Estimated by a model fitted to DFT

Compound & Functional & Remark & Ideal work of separation (W_sep) [J m⁻²] \\
\hline
cubic CdSe(110)/tetragonal Rb₂CaH₄(001) & surrogate r2SCAN+rVV10 & - & 0.36 \\
tetragonal V₃S(110)/tetragonal Ba₂PbO₄(001) & surrogate r2SCAN+rVV10 & this method failed a lab check: work of separation & 2.82 \\
cubic LaH₂(111)/trigonal SrZn₂P₂(0001) & surrogate r2SCAN+rVV10 & this method failed a lab check: work of separation & 1.8 \\
I-42m V3S(110) on Pm-3m LuPd(100) & surrogate r2SCAN+rVV10 & - & 2.75 \\